Surrogate-model predictions.

Calculations on Sr2In3Ga13Pt13 (#11) with ML-DFT (r2SCAN) yield a plasma frequency of 3.73 eV.
With ML-DFT (r2SCAN), we obtain for Ho5AsS4 (#113) a plasma frequency of 5.32 eV.
With ML-DFT (r2SCAN), we obtain for Ca3Au7Bi4 (#12) a plasma frequency of 3.21 eV.
With ML-DFT (r2SCAN), we obtain for Sc8Pt (#139) a plasma frequency of 1.96 eV.
Calculations on Hf7Ni2Zn2 (#44) with ML-DFT (r2SCAN) yield a plasma frequency of 2.83 eV.
Calculations on BaBi3Mo3Au2 (P-42m) with ML-r²SCAN+rVV10 yield a plasma frequency of 2.49 eV.
Calculations on SmAu2Ga2 (#139) with ML-DFT (r2SCAN) yield a plasma frequency of 6.07 eV.
With ML-r²SCAN+rVV10, we obtain for LaSnPo (#129) a plasma frequency of 4.44 eV.
Calculations on Hf3PdO (#25) with ML-DFT (r2SCAN) yield a plasma frequency of 3.13 eV.
With ML-DFT (r2SCAN), we obtain for Ca4MgAu (F-43m) a plasma frequency of 2.38 eV.
Calculations on PtGe (#63) with ML-r²SCAN, from the Fermi surface yield a mean plasma frequency of 5.48 eV.
Calculations on ScHf6Zr (#38) with ML-DFT (r2SCAN) yield a plasma frequency of 3.20 eV.
Calculations on BaCoRhAs2 (#119) with ML-DFT (r2SCAN) yield a plasma frequency of 3.12 eV.
With ML-DFT (r2SCAN), we obtain for YLaIr2Ga2 (P-3m1) a plasma frequency of 4.54 eV.
With ML-DFT (r2SCAN), we obtain for Pt6Pb2Si (P-62m) a plasma frequency of 3.67 eV.
With ML-r²SCAN+rVV10, we obtain for La3MnS6 (#36) a plasma frequency of 0.52 eV.
With ML-DFT (r2SCAN), we obtain for LiMg4Cd2Ga (#140) a plasma frequency of 5.38 eV.
Calculations on La2PdAg3Ga4 (P-4m2) with ML-DFT (r2SCAN) yield a plasma frequency of 4.45 eV.
Calculations on La3ScMg2 (P4/mmm) with ML-DFT (r2SCAN) yield a plasma frequency of 2.75 eV.
Calculations on Ti2Rh2Ga (P4/mbm) with ML-DFT (r2SCAN) yield a plasma frequency of 3.56 eV.
Calculations on NbNi (R-3m) with ML-r²SCAN, from the Fermi surface yield a mean plasma frequency of 2.14 eV.
Calculations on V6N5 (#12) with ML-DFT (r2SCAN) yield a plasma frequency of 2.58 eV.
Calculations on Ta4MoRh5 (#123) with ML-DFT (r2SCAN) yield a plasma frequency of 6.84 eV.
With ML-DFT (r2SCAN), we obtain for Sr2Sn2Ge (#12) a plasma frequency of 2.52 eV.